Estimated by a model fitted to DFT

Crystal, Functional, Remark, Work per unit area to separate the interface into two free surfaces [J m⁻²]
film of LiZn (111) (Fd-3m) on Cs2ZrCl6 (111) (Fm-3m), surrogate r²SCAN+rVV10, this method failed a lab check: work of separation, 0.42
film of Sb (0001) (R-3m) on TaIrTe4 (001) (Pmn2_1), surrogate r²SCAN+rVV10, -, 0.31
film of TiSb2 (110) (I4/mcm) on AlN (11-20) (P6_3mc), surrogate r²SCAN+rVV10, this method failed a lab check: work of separation, 1.11
P-3m1 SrMg2N2(0001) on P63mc CdBr2(0001) [4H polytype], surrogate r²SCAN+rVV10, -, 0.31